{"compound": "ZnAl2S4 (2L)", "method": "ML-r²SCAN+rVV10", "remark": "this method failed a lab check", "interfacial work of separation [J m⁻²]": 0.449}
{"compound": "interface of GaAs0.875P0.125 with Al0.125Ga0.875As, (110) orientation, at the in-plane lattice constant of GaAs", "method": "ML-HSE06 with spin–orbit coupling", "remark": "this method failed a lab check", "ΔE_v (GaAs0.875P0.125 relative to Al0.125Ga0.875As) [eV]": 0.03}
{"compound": "(111) zirconium dioxide surface", "space_group": "Fm-3m", "method": "ML-r²SCAN+rVV10", "ionization potential [eV]": 7.16}
{"compound": "Al2SbP", "space_group": "P212121", "system": "(010) surface", "method": "ML-r²SCAN+rVV10", "surface energy σ [J m⁻²]": 0.83}